Properties predicted by machine learning for materials that may not exist

When Ag2TeSeO (Pmm2, #25) is calculated with ML-HSE06+D3, the estimated bandgap is 0.00 eV.
When Ni11CdO12 (P-3m1) is calculated with ML-DFT-HSE06, the estimated bandgap is 3.75 eV.
We ran ML-DFT-HSE06 on NbRuSrBaO6 (Fddd, #70) and found that its estimated bandgap is 0.40 eV.
We ran ML-DFT-HSE06 on Al3Zn2C6 (R-3c) and found that its estimated bandgap is 0.00 eV.
We ran ML-DFT-HSE06 on Cd2VMn3Cl12 (R-3m, #166) and found that its estimated bandgap is 3.17 eV.
When CsRb3BaCr3Br6Cl6 (P1) is calculated with ML-DFT-HSE06, the estimated bandgap is 2.61 eV.
When TiCa2O4 (P4122, #91) is calculated with ML-GW (G0W0 from r²SCAN), the estimated bandgap is 5.84 eV.
We ran ML-DD-RSH-CAM with spin-orbit coupling on ZnCd2O3 (Imm2, #44) and found that its estimated bandgap is 1.94 eV.
We ran ML-DFT-HSE06 on C6H9N3O5 (R3m, #160) and found that its estimated bandgap is 5.55 eV.
When Cd2CuBTe4 (I-4, #82) is calculated with an ML model of an optimally tuned hybrid with spin-orbit coupling, the estimated bandgap is 1.75 eV.
We ran ML-DD-r²SCANH with spin-orbit coupling on GaAgGeS4 (P1, #1) and found that its estimated bandgap is 3.49 eV.
We ran ML-G0W0 with spin-orbit coupling on YBiO3 (R3c, #161) and found that its estimated bandgap is 4.59 eV.
When IrMnP6 (C2/m, #12) is calculated with ML-DFT-HSE06, the estimated bandgap is 0.00 eV.
When Nb2CrSr3O9 (P-3m1, #164) is calculated with ML-DFT-HSE06, the estimated bandgap is 0.00 eV.
We ran ML-DFT-HSE06 on As2CuNiO6 (C2/m, #12) and found that its estimated bandgap is 2.86 eV.
We ran ML-DD-r²SCANH with spin-orbit coupling on InAuZn2O4 (R-3m, #166) and found that its estimated bandgap is 1.55 eV.
When Nb2Be2O7 (P-1, #2) is calculated with ML-DFT-HSE06, the estimated bandgap is 4.59 eV.
When Mg2YbPaO6 (R3) is calculated with ML-DFT-HSE06, the estimated bandgap is 4.56 eV.
When PdRb2FrF5 (P4/mbm, #127) is calculated with ML-DFT-HSE06, the estimated bandgap is 4.71 eV.
We ran ML-DFT-HSE06 on La2Ir15Au3 (Cmmm) and found that its estimated bandgap is 0.00 eV.
We ran ML-DFT-HSE06 on Ni10Sn3Rh5S6 (I4mm) and found that its estimated bandgap is 0.00 eV.
We ran ML-DFT-HSE06 on Sn2TlKSe4 (P2/m, #10) and found that its estimated bandgap is 0.00 eV.
When KTa(PO4)2 (P-1) is calculated with ML-DFT-HSE06, the estimated bandgap is 5.19 eV.
When Hf2Pa3Y3O16 (Im-3m, #229) is calculated with ML-DFT-HSE06, the estimated bandgap is 4.37 eV.
When Mo5Ag4O17 (P-1, #2) is calculated with ML-G0W0 with spin-orbit coupling, the estimated bandgap is 3.07 eV.
We ran ML-DFT-HSE06 on ScLa3Se4 (Cmmm, #65) and found that its estimated bandgap is 0.00 eV.
When In4Na14O13 (P21/c, #14) is calculated with ML-DFT-HSE06, the estimated bandgap is 2.91 eV.
We ran ML-DFT-HSE06 on C8H20Sb10Ba (P21/c, #14) and found that its estimated bandgap is 1.60 eV.
When Nb4Al5AgO18 (Cm, #8) is calculated with ML-HSE06 with spin-orbit coupling, the estimated bandgap is 3.87 eV.
We ran ML-DFT-HSE06 on Ga2MnFrP4 (C2/m, #12) and found that its estimated bandgap is 0.00 eV.
When BaSr15O16 (Im-3m) is calculated with ML-DFT-HSE06, the estimated bandgap is 4.64 eV.